Neural-network predictions (not simulated directly)

Calculations on an amorphous SiO₂/HfO₂ stack with an oxide layer whose cations are 75% tantalum and 25% holmium with ML-r2SCAN (remark: a learned potential made the glass; this method failed a lab check; the HfO2 is largely crystalline) yield a threshold voltage shift of -0.132 V.

With ML-r2SCAN, we obtain for a-SiO₂/a-HfO₂ (oxide layer: 50% Ta + 50% La, 10.9×10¹⁴ cations/cm²) (remark: a learned potential made the glass; this method failed a lab check; the HfO2 is largely crystalline) a threshold voltage shift of -0.364 V.